Estimates for ideal, clean interfaces

ML-r2SCAN+rVV10 run on CuAu(101) on LaInO3(100) (orthorhombic perovskite structure) (remark: this method failed a lab check: a work of adhesion's change between two substrates) finished: reversible work per unit area to separate the interface into two free surfaces = 1.17 J m-2
ML-r2SCAN+rVV10 run on Ta5Si3(101) on top of Pt(111) finished: work per unit area to separate the interface into two free surfaces = 5.16 J m-2
ML-r2SCAN+rVV10 run on Nb3Au(100) on top of HfB2(11-20) finished: work per unit area to separate the interface into two free surfaces = 4.99 J m-2
ML-r2SCAN+rVV10 run on CuAu3(110) on top of SrTiO3(100) (remark: this method failed a lab check: work of separation) finished: work per unit area to separate the interface into two free surfaces = 1.24 J m-2
ML-r2SCAN+rVV10 run on Mg-terminated MgB2(0001) (aluminium diboride type)–Ca(111) interface (remark: this method has passed no lab check, and failed one on pairs that react) finished: reversible work per unit area to separate the interface into two free surfaces = 1.3 J m-2
ML-r2SCAN+rVV10 run on TaSe3(10-1) on top of MgCl2(0001) (remark: this method failed a lab check: work of separation) finished: work per unit area to separate the interface into two free surfaces = 0.17 J m-2
ML-r2SCAN+rVV10 run on BaF2(110) on top of ZnGa2O4(100) finished: work per unit area to separate the interface into two free surfaces = 0.98 J m-2
ML-r2SCAN+rVV10 run on Mo(110) on top of AgAlTe2(101) (remark: this method failed a lab check: work of separation) finished: work per unit area to separate the interface into two free surfaces = 2.29 J m-2
ML-r2SCAN+rVV10 run on TbZn(110) on top of PbI2(0001) (remark: this method failed a lab check: work of separation) finished: work per unit area to separate the interface into two free surfaces = 1 J m-2
ML-r2SCAN+rVV10 run on MoC(10−11) (tungsten carbide type)–Zr(0001) interface (remark: this method has passed no lab check, and failed one on pairs that react) finished: reversible work per unit area to separate the interface into two free surfaces = 4.37 J m-2
ML-r2SCAN+rVV10 run on WB(112) (α-MoB type)–AgMg(110) interface (remark: this method has passed no lab check, and failed one on pairs that react) finished: reversible work per unit area to separate the interface into two free surfaces = 2.46 J m-2
ML-r2SCAN+rVV10 run on TiO2(110) (rutile structure)–CuZn(110) interface (remark: this method failed a lab check: a work of adhesion's change between two substrates) finished: reversible work per unit area to separate the interface into two free surfaces = 1.12 J m-2
ML-r2SCAN+rVV10 run on Y2BiO2(101) on top of SiO2(100) [I-42d] (remark: this method failed a lab check: work of separation) finished: work per unit area to separate the interface into two free surfaces = 1.85 J m-2
ML-r2SCAN+rVV10 run on C2/m TaAs2(10-1) on P-3m1 NiTe2(0001) finished: work per unit area to separate the interface into two free surfaces = 0.54 J m-2
ML-r2SCAN+rVV10 run on LiZn(100) on top of SrPd5(10-10) finished: work per unit area to separate the interface into two free surfaces = 3.19 J m-2
ML-r2SCAN+rVV10 run on FeAs2(001) on top of BeSe(110) finished: work per unit area to separate the interface into two free surfaces = 0.85 J m-2